# Surrogate-model predictions for possibly hypothetical materials

formula, method, remark, electron barrier [eV]
a-Y0.8Zr0.2O0.36N0.83/GaN, ML-r²SCAN with hybrid band edges, a learned potential made the glass; this method failed a lab check, 0.34
a-Ga0.6La0.4O1.09N0.27/4H-SiC, ML-r²SCAN with hybrid band edges, a learned potential made the glass; this method failed a lab check, -0.21
amorphous Hf0.8Si0.2O2 on InSb, ML-r²SCAN with hybrid band edges, a learned potential made the glass; this method failed a lab check, 3.54
amorphous Nd0.8Ca0.2O1.4 on SiGe, ML-r²SCAN with hybrid band edges, a learned potential made the glass; this method failed a lab check; 4f levels left out, 1.85
amorphous Lu0.9Ti0.1O1.55 on SiGe3, ML-r²SCAN with hybrid band edges, a learned potential made the glass; this method failed a lab check, 2.39
a-Y0.7Lu0.3O1.5/4H-SiC, ML-r²SCAN with hybrid band edges, a learned potential made the glass; this method failed a lab check, -0.13
a-Mg0.7Si0.3O1.3/GaN, ML-r²SCAN with hybrid band edges, a learned potential made the glass; this method failed a lab check, 2.27
a-Nb0.8Ti0.2N1.6/Si, ML-r²SCAN with hybrid band edges, a learned potential made the glass; this method failed a lab check, -0.05
a-Y0.9Hf0.1O1.55/InGaAs2, ML-r²SCAN with hybrid band edges, a learned potential made the glass; this method failed a lab check, 2.60
a-Mg0.7La0.3O1.15/InAlAs2, ML-r²SCAN with hybrid band edges, a learned potential made the glass; this method failed a lab check, 1.66
a-P0.9Hf0.1O2.45/In2AsP, ML-r²SCAN with hybrid band edges, a learned potential made the glass; this method failed a lab check, 5.11
amorphous Al0.5Y0.5O1.29N0.14 on GaN, ML-r²SCAN with hybrid band edges, a learned potential made the glass; this method failed a lab check, 1.76